NaGa(SO4)2 in P21/m, No. 11, absolute temperature 300 K; ML-r2SCAN; lattice thermal conductivity along the c axis: 1.28 W/mK
MgInSbS in R3m, at 300 K; ML-r2SCAN+rVV10; lattice thermal conductivity along the c axis: 5.5 W/mK
Na2NdLuS4 in P63cm, No. 185, absolute temperature 300 K; ML-r2SCAN+rVV10; lattice thermal conductivity along the c axis: 1.20 W/mK
K2Ca3V2O8(CO3) in P63/m, at 300 K; ML-r2SCAN+U; lattice thermal conductivity along the c axis: 1.44 W/mK
Ca2ZnP2 in Cmc21, No. 36, absolute temperature 300 K; ML-r2SCAN; lattice thermal conductivity along the c axis: 2.55 W/mK
Sr2Cr2RhO4F4 in P1, at 300 K; ML-r2SCAN+U; lattice thermal conductivity along the c axis: 2.46 W/mK
K3B6H12Se4Br in P63mc, No. 186, absolute temperature 300 K; ML-r2SCAN; lattice thermal conductivity along the c axis: 0.64 W/mK
Mg5TeS4 in Cm, at 300 K; ML-r2SCAN+rVV10; lattice thermal conductivity along the c axis: 6.6 W/mK
MgRuTeO6 in C2/c, No. 15, absolute temperature 300 K; ML-r2SCAN; lattice thermal conductivity along the c axis: 5.7 W/mK
NdNb2Cu4O12 in C2/m, No. 12, absolute temperature 300 K; ML-r2SCAN; lattice thermal conductivity along the c axis: 4.9 W/mK
Na2Li3TiBiO7 in P3m1, No. 156, absolute temperature 300 K; ML-r2SCAN; lattice thermal conductivity along the c axis: 2.52 W/mK
strontium orthogermanate (Sr2GeO4) in Fddd, No. 70, absolute temperature 300 K; ML-r2SCAN; lattice thermal conductivity along the c axis: 5.5 W/mK
FrMgCoF6 in Imma, No. 74, absolute temperature 300 K; ML-r2SCAN+U; lattice thermal conductivity along the c axis: 1.40 W/mK
Mg2ZrSnN4 in Pmn21, No. 31, absolute temperature 300 K; ML-r2SCAN; lattice thermal conductivity along the c axis: 38 W/mK
Au2InAlTe4 in I222, No. 23, absolute temperature 300 K; ML-r2SCAN; lattice thermal conductivity along the c axis: 0.87 W/mK
Cd3V2O8 in R-3m, at 300 K; ML-r2SCAN; lattice thermal conductivity along the c axis: 1.63 W/mK
Li2MnTeS in P-1, No. 2, absolute temperature 300 K; ML-r2SCAN+U; lattice thermal conductivity along the c axis: 3.31 W/mK
RbBiTe2 in R-3m, No. 166, absolute temperature 300 K; ML-r2SCAN+rVV10; lattice thermal conductivity along the c axis: 1.01 W/mK
Sc2In4O9 in P-3c1, No. 165, absolute temperature 300 K; ML-r2SCAN; lattice thermal conductivity along the c axis: 10.4 W/mK
Ga3AsSe3 in Cm, No. 8, absolute temperature 300 K; ML-r2SCAN+rVV10; lattice thermal conductivity along the c axis: 6.2 W/mK
SrMn2Sb2 in P-3m1, at 300 K; ML-r2SCAN+rVV10; lattice thermal conductivity along the c axis: 6.0 W/mK
Li7AgGeO6 in I41/amd, No. 141, absolute temperature 300 K; ML-r2SCAN; lattice thermal conductivity along the c axis: 3.6 W/mK
BaCa2Fe2O6 in I4/mmm, No. 139, absolute temperature 300 K; ML-r2SCAN+U; lattice thermal conductivity along the c axis: 2.54 W/mK
HoTeF in P4/nmm, No. 129, absolute temperature 300 K; ML-r2SCAN; lattice thermal conductivity along the c axis: 1.76 W/mK
KCoO2 in Cmcm, at 300 K; ML-r2SCAN; lattice thermal conductivity along the c axis: 7.5 W/mK
BeInAlS4 in I-4, No. 82, absolute temperature 300 K; ML-r2SCAN; lattice thermal conductivity along the c axis: 12.5 W/mK
Ba4CaSe5 in R-3m, No. 166, absolute temperature 300 K; ML-r2SCAN+rVV10; lattice thermal conductivity along the c axis: 3.9 W/mK
LaSiBO5 stillwellite in P31, No. 144, absolute temperature 300 K; ML-r2SCAN; lattice thermal conductivity along the c axis: 5.6 W/mK
bismuth sulfide chloride (BiSCl) in C2/m, No. 12, absolute temperature 300 K; ML-r2SCAN+rVV10; lattice thermal conductivity along the c axis: 1.13 W/mK
Ca2GdCl7 in P21/c, No. 14, absolute temperature 300 K; ML-r2SCAN+rVV10; lattice thermal conductivity along the c axis: 0.76 W/mK
LiScAs2O7 in P21, at 300 K; ML-r2SCAN; lattice thermal conductivity along the c axis: 2.90 W/mK
Sc2UO6 in P42/mnm, No. 136, absolute temperature 300 K; ML-r2SCAN; lattice thermal conductivity along the c axis: 10.3 W/mK